Properties predicted by machine learning for materials that may not exist

We ran ML-DFT (r2SCAN) on CaFeAs2 (space group I-4m2) and found that its ε′(633 nm) is 3.6. When LaMnO(PO4) (space group P21/c) (for T = 300 K) is calculated with ML-r2SCAN+U, the median free path of the heat carriers is 18.1 nm. When AlAsSb (Sb fraction 0.8125)/GaSb on a (001) GaP0.1875Sb0.8125 substrate is calculated with ML-HSE06 with spin–orbit coupling, the predicted band gap E_g of the first layer is 1.39 eV. We ran ML-DFT (r2SCAN) on NbTaVRh (space group P4mm) (remark: probably metallic, and in good metals electrons carry most of the heat) and found that its amorphous limit of the lattice thermal conductivity is 0.87 W/m-K.